ML-r2SCAN+rVV10 gives BP (boron monophosphide) [F-43m] a predicted VBM–CBM gap of 1.42 eV. ML-r2SCAN meta-GGA predicts that Ta2Co5Ir [P4/mmm] has a predicted VBM–CBM gap of 0.00 eV. ML-r2SCAN+rVV10 predicts that SrLa2SbN [P4/mmm] has a predicted VBM–CBM gap of 0.00 eV. ML-r2SCAN meta-GGA gives La2CoAg [P4/mmm] a predicted VBM–CBM gap of 0.00 eV. ML-r2SCAN meta-GGA predicts that SrIrF6 [P1] has a predicted VBM–CBM gap of 0.55 eV. ML-r2SCAN meta-GGA gives Pt27Mg5 [I4/mmm] a predicted VBM–CBM gap of 0.00 eV. ML-r2SCAN meta-GGA predicts that CdHf2Au6 [C2/m] has a predicted VBM–CBM gap of 0.00 eV. ML-r2SCAN meta-GGA gives Ti2Ru3Pt4Rh3 [P3] a predicted VBM–CBM gap of 0.00 eV.